ML estimates (not calculations).

## cobalt chromium oxide CoCrO3 (C2/m), arsenic substitutional on chromium (AsCr)
ML-DFT-HSE06 results
remark: further charges may be stable
(0/+) defect level above the top of the valence band: 1.85 eV

## Ba2InNpS6 (P21/c)
ML-r²SCAN+rVV10 results
predicted band-gap energy: 0.58 eV

## europium samarium hydride Eu2Sm4H13 (Pmm2), (100) slab
ML-DFT-r2SCAN results
surface energy γ: 0.90 J/m^2

## Ho5In4Si4Ni3Pd3 (Pbam)
ML-DFT-r2SCAN results
ħω_p: 2.30 eV

## In0.1875Ga0.8125As/Hg0.3125Zn0.6875S on GaAs(001)
ML-HSE06 + SOC results
remark: this method failed a lab check
band offset CBM(second layer) − CBM(first layer): -0.20 eV

## Cd3TeSe2 (Cc), lithium substitutional on cadmium (LiCd), in the growth that favours it most
ML-r²SCAN+rVV10 with HSE06 band edges results
remark: further charges may be stable
formation energy ΔE_f with the Fermi level at the center of the bandgap: 0.46 eV

## W3Pd5FeBe3Lu3 (Cmmm)
ML-DFT-r2SCAN results
shear modulus: 70 GPa

## amorphous Bi–Te–Se (30 at.% Bi, 25 at.% Te and 45 at.% Se)
ML-r²SCAN+rVV10 results
remark: a learned potential made the glass
formation energy E_f: -0.18 eV atom⁻¹

## MnFeCr2O6(001) slab (P-1), from the bulk band edges
ML-r²SCAN+U results
ionization potential (IP): 4.73 eV

## β-Al0.5In0.25Ga1.25O3/β-AlxIn1−xGaO3 (x = 0.75), coherently strained to (−201)-oriented β-Al1.25In0.5Ga0.25O3
an ML model of a dielectric-dependent hybrid + SOC results
remark: this method failed a lab check
band offset VBM(first layer) − VBM(second layer): 0.11 eV

## F-43m NiMnSb(111) on I4/mmm Ba4Sb2O(101)
ML-r²SCAN+rVV10 results
remark: this method failed a lab check
work per unit area to separate the interface into two free surfaces: 1.40 J/m^2

## Na2USe3 (C2/m)
ML-r²SCAN+rVV10 results
hole mass: 6.5 mₑ